Learned estimates of DFT results for materials that may not exist

We ran ML-r²SCAN on amorphous lanthanum silicon aluminum oxynitride (La0.45Si0.4Al0.15O1.236N0.309) (remark: a learned potential made the glass) and found that its formation energy is -3.0 eV atom⁻¹. When amorphous silicon strontium oxynitride (Si0.94Sr0.06O1.716N0.149) is calculated with ML-r²SCAN (remark: a learned potential made the glass), the formation energy is -2.7 eV atom⁻¹. We ran ML-r²SCAN on amorphous silicon aluminum tantalum oxynitride (Si0.76Al0.14Ta0.1O1.032N0.632) (remark: a learned potential made the glass) and found that its formation energy is -2.1 eV atom⁻¹. We ran ML-r2SCAN+D3 on amorphous As38Te32Se30 (remark: a learned potential made the glass) and found that its formation energy is 0.1 eV atom⁻¹. When a-Te0.56Ga0.27As0.17 is calculated with ML-r2SCAN+D3 (remark: a learned potential made the glass), the formation energy is -0.1 eV atom⁻¹. We ran ML-r²SCAN on amorphous Si57La43 oxynitride with 40% N (remark: a learned potential made the glass) and found that its formation energy is -2.5 eV atom⁻¹. We ran ML-r²SCAN on amorphous Sc72Ti19La9 oxide (remark: a learned potential made the glass) and found that its formation energy is -3.4 eV atom⁻¹. When amorphous Si73Mg19La8 oxynitride with 38% N is calculated with ML-r²SCAN (remark: a learned potential made the glass), the formation energy is -2.2 eV atom⁻¹. When amorphous Sb15Si3Te58S24 is calculated with ML-r2SCAN+D3 (remark: a learned potential made the glass), the formation energy is 0.0 eV atom⁻¹. We ran ML-r²SCAN on a-Al0.74Ta0.26O1.76 (remark: a learned potential made the glass) and found that its formation energy is -3.1 eV atom⁻¹. When amorphous Si71Ta29 oxynitride with 14% N is calculated with ML-r²SCAN (remark: a learned potential made the glass), the formation energy is -2.6 eV atom⁻¹. When amorphous As23Sb14Se32Te31 is calculated with ML-r2SCAN+D3 (remark: a learned potential made the glass), the formation energy is 0.0 eV atom⁻¹.